Learned estimates of DFT results for materials that may not exist (not calculations)

ML-r2SCAN meta-GGA gives Nd2Te3O12 (P-3m1) a static permittivity of 10.5.
ML-r2SCAN meta-GGA gives Ca₇MgZn₂ intermetallic (Fmmm) a shear modulus of 11.6 GPa.
ML-r2SCAN+rVV10 with HSE06 band edges predicts that defect chalcopyrite zinc indium telluride (100) deposited on α-Mg₃Sb₂(101̄1) has a valence offset (film less substrate) of -1.14 eV.
ML-HSE06 hybrid DFT predicts that LaAt₃ (P6₃/m) has an electronic permittivity of 5.78.
ML-r2SCAN meta-GGA gives the lanthanum hafnium nitride La₃HfN₄ (Cmmm) a plasma frequency of 3.96 eV.
ML-r2SCAN+U gives the manganese scandium fluoride MnSc₂F₈ (C2/m) (at 300 K) an isotopically pure lattice thermal conductivity of 3.5 W/(m K).
ML-r2SCAN+rVV10 with HSE06 band edges gives rhombohedral Sb₂Te₂Se(0001) deposited on orthorhombic ScAlN₂(010) [wurtzite (10-10)], lattice match 2 a valence offset (film less substrate) of 0.65 eV.
ML-r2SCAN+rVV10 predicts that Rb2Nb2S3Br7 (I4mm) has a mean electron mass of 4.1 m_e.
ML-r2SCAN with hybrid band edges gives gallium nitride covered by Tm₀.₉Al₀.₁O₁.₅ (remark: a learned potential made the glass; this method failed a lab check; 4f levels left out) an electron barrier of 1.49 eV.
ML-r2SCAN+rVV10 predicts that a-TaZrBSiOx (Ta:Zr:B:Si = 56:25:12:7) (remark: a learned potential made the glass) has a density of 6.27 g/cm³.
ML-r2SCAN meta-GGA predicts that AlGaN₂(101̄0) covered by trichromium silicide has an interface energy of 2.70 J/m².
ML-r2SCAN with HSE06 band edges gives the point defect Vac_Fe in iron arsenide FeAs₄ (P1̄) (in the growth that favours it most) (remark: further charges may be stable) a formation energy with Fermi level in mid gap of 1.71 eV.
ML-r2SCAN+rVV10 with HSE06 band edges gives hexagonal Ba₄Ta₂O₉(0001) deposited on tetragonal copper indium diselenide (103) a valence offset (film less substrate) of -1.86 eV.
ML-r2SCAN meta-GGA gives a-InZnTeOx (In:Zn:Te = 45:39:16) (remark: a learned potential made the glass) a static dielectric constant of 15.6.
ML-r2SCAN meta-GGA gives the calcium palladium fluoride CaPdF₅ (C2/c) a hole mass of 0.96 m_e.
ML-RPBE gives the (170) surface plane of Au₃Rh₂Zn₃ intermetallic (Cmcm) an adsorption energy of OH by RPBE of 0.37 eV.